Machine-learning estimates, not calculations

Formula, Method, Remark, Work of separation [J/m^2]
HfB2(10-11) [P6/mmm] on PdAs2(110) [Pa-3], ML-estimated r2SCAN+rVV10, -, 2.44
Rh(111) on AlN(10−10) (wurtzite structure), ML-estimated r2SCAN+rVV10, this method failed its lab check, 2.85
ZrB12(100) [Fm-3m] on AgTcO4(001) [I41/a], ML-estimated r2SCAN+rVV10, this method failed a lab check: work of separation, 2.28
P63/mmc Zr(10-10) on R-3m KTbS2(0001), ML-estimated r2SCAN+rVV10, this method failed a lab check: work of separation, 0.36
Na(100) [Im-3m] on Rb2S3(100) [Cmc21], ML-estimated r2SCAN+rVV10, this method failed a lab check: work of separation, 1.22
4H SiC(10-10) on MnF2(101) [P42/mnm], ML-estimated r2SCAN+rVV10, -, 1.98
TiIr3(111) [Pm-3m] on CuAl2(110) [I4/mcm], ML-estimated r2SCAN+rVV10, -, 4.93
RuAl(110) [Pm-3m] on ScNbO4(110) [P2/c], ML-estimated r2SCAN+rVV10, this method failed a lab check: work of separation, 1.33
RbF(100) [Fm-3m] on TiNiSn(100) [F-43m], ML-estimated r2SCAN+rVV10, -, 0.55
InTe(100) [Fm-3m] on CdZnTe2(112) [P-4m2] [zincblende (110)], ML-estimated r2SCAN+rVV10, this method failed a lab check: work of separation, 0.34
P-3m1 Ni2In3(01-11) on I-42m V3S(110), ML-estimated r2SCAN+rVV10, -, 2.63
P-3m1 Cs2PtC2(11-20) on Pnma SrGd2O4(001), ML-estimated r2SCAN+rVV10, -, 1.11
Cmcm CaTi2O4(001) on Cmcm KCuO2(010), ML-estimated r2SCAN+rVV10, this method failed a lab check: work of separation, 2.19
NiB(111) [Cmcm] on PtSe2(0001) [P-3m1], ML-estimated r2SCAN+rVV10, -, 0.73
Ag2F(10-10) [P-3m1] on SrHg(100) [Pm-3m], ML-estimated r2SCAN+rVV10, -, 3.27
P4/mmm NbIr(100) on R-3m Ca2AsI(0001), ML-estimated r2SCAN+rVV10, this method failed a lab check: work of separation, 0.74
Nb6C5(11-1) [C2/m] on HfS2(0001) [P-3m1], ML-estimated r2SCAN+rVV10, this method failed a lab check: work of separation, 1.53
PtGe2(110) [Pnnm] on CaS(100) [Fm-3m], ML-estimated r2SCAN+rVV10, this method failed a lab check: work of separation, 0.54
Fm-3m TaC(100) on R-3m As(0001), ML-estimated r2SCAN+rVV10, -, 0.99
Cu(111) [Fm-3m] on Pd4S(100) [P-421c], ML-estimated r2SCAN+rVV10, -, 3.33
interface between Pd(001) and Zr-terminated SrZrO3(101), ML-estimated r2SCAN+rVV10, this method failed a lab check: a work of adhesion's change between two substrates, 1.5
In(101) [I4/mmm] on Ac(111) [Fm-3m], ML-estimated r2SCAN+rVV10, -, 1.83
I4/m Nb21S8(100) on P63/mmc Zr3Al3C5(0001), ML-estimated r2SCAN+rVV10, -, 2.64
SrPd5(11-21) [P6/mmm] on Co(10-11) [P63/mmc], ML-estimated r2SCAN+rVV10, -, 2.89